# A fitted model's guesses for materials that may not exist (not simulated directly)

ML-r2SCAN+rVV10 run on Al2Si2GeTe3S2 (Cmc21) finished: elastic modulus c66 = 24.7 GPa
ML-DFT (r2SCAN) run on Pr6Np2MoO6 (I4mm) finished: elastic modulus c66 = 62.6 GPa
ML-DFT (r2SCAN) run on Ti4AlSb2 (I4/mcm) finished: elastic modulus c66 = 64.9 GPa
ML-DFT (r2SCAN) run on MgPd3O6 (Cmmm) finished: elastic modulus c66 = 103.6 GPa
ML-DFT (r2SCAN) run on LaNiPtTa2 (P4/nmm) finished: elastic modulus c66 = 59.7 GPa
ML-DFT (r2SCAN) run on BaLaNdWO7 (P2_1/c) finished: elastic modulus c66 = 59.3 GPa
ML-r2SCAN+rVV10 run on Ac5SbSe4 (I4/mmm) finished: elastic modulus c66 = 55.9 GPa
ML-r2SCAN+rVV10 and r2SCAN run on Mg2Ge2AsP3 (P1) finished: elastic modulus c66 = 39.2 GPa
ML-DFT (r2SCAN) run on Y2MnAlC (P4/mmm) finished: elastic modulus c66 = 44.5 GPa
ML-DFT (r2SCAN) run on ThGe (Pnma) finished: elastic modulus c66 = 53.2 GPa
ML-DFT (r2SCAN) run on Ga5PtIn4 (P4/mmm) finished: elastic modulus c66 = 11.8 GPa
ML-DFT (r2SCAN) run on Sr3BiAs (Pmmn) finished: elastic modulus c66 = 22.6 GPa
ML-DFT (r2SCAN) run on Hf2GeSiO2 (P-4m2) finished: elastic modulus c66 = 123.0 GPa
ML-DFT (r2SCAN) run on Au2ZnGa (P4/mmm) finished: elastic modulus c66 = 28.8 GPa
ML-r2SCAN+rVV10 run on Bi4Te3Se3 (Cm) finished: elastic modulus c66 = 23.3 GPa
ML-DFT (r2SCAN) run on TiRh2Au (P4/mmm) finished: elastic modulus c66 = 139.4 GPa
ML-DFT (r2SCAN) run on Ba2SrNbO6 (P4/mmm) finished: elastic modulus c66 = 40.4 GPa
ML-DFT (r2SCAN) run on Sr2La3Zn4Ga (P-4m2) finished: elastic modulus c66 = 24.7 GPa
ML-DFT (r2SCAN) run on Y3Mg3Ga4Si2Ir6 (C2/m) finished: elastic modulus c66 = 63.3 GPa
ML-DFT (r2SCAN) run on AuRhCuZn (Pmmm) finished: elastic modulus c66 = 89.6 GPa
ML-r2SCAN+rVV10 and r2SCAN run on ZnIn2SiAs4 (I-42m) finished: elastic modulus c66 = 47.0 GPa
ML-DFT (r2SCAN) run on ZrSc3Si2 (C2/m) finished: elastic modulus c66 = 74.6 GPa
ML-DFT (r2SCAN) run on europium thioaluminate (EuAl2S4) (Cccm) finished: elastic modulus c66 = 30.9 GPa
ML-DFT (r2SCAN) run on Zr2PdCu (Amm2) finished: elastic modulus c66 = 67.7 GPa
ML-DFT (r2SCAN) run on Ti3Al6PdRh8 (P4/nmm) finished: elastic modulus c66 = 90.2 GPa
ML-DFT (r2SCAN) run on sodium lanthanum oxide (NaLaO2) (I4_1/amd) finished: elastic modulus c66 = 51.9 GPa
ML-DFT (r2SCAN) run on Sc4Al16SnPt6 (P2_1/m) finished: elastic modulus c66 = 62.9 GPa
ML-DFT (r2SCAN) run on HfTaC (Pmn2_1) finished: elastic modulus c66 = 147.8 GPa
ML-DFT (r2SCAN) run on Ba2Ag3ZnCu4 (P-4m2) finished: elastic modulus c66 = 7.2 GPa
ML-r2SCAN+rVV10 run on KCd2Ge6Sb5S6 (C2/m) finished: elastic modulus c66 = 23.3 GPa
ML-DFT (r2SCAN) run on Zr3Ga2NiIr6 (P4mm) finished: elastic modulus c66 = 113.7 GPa
ML-DFT (r2SCAN) run on YCuLaGa4 (P4/mmm) finished: elastic modulus c66 = 45.3 GPa